All results below come from a machine-learned surrogate that estimates what the named method would give; none is a calculation or measurement. Some random noise has been added.

The entry for the Ga-on-Hf substitution adjacent to Ni substituting for Hf in HfSiO4 records the ML-HSE06 pair binding energy (neutral charge states, negative if unbound) as 0.68 eV.
ML-HSE06 | the first-neighbour pair formed by one S atom in an interstitial position and the Fe interstitial in SnO2 | neutral-pair binding energy (positive when the pair is more stable than its separate neutral parts) | about 2.1 eV
For the Pd interstitial in the first coordination shell of Ni occupying one Cd site in zinc-blende CdTe, the neutral-state binding energy expected from ML-HSE06 is 0.61 eV.
For the binding energy (cost of moving the two defects far apart, all species neutral) for the Hf interstitial in the first coordination shell of Ge substituting for Zn in wurtzite ZnO, the ML-HSE06 value is about 0.7 eV.
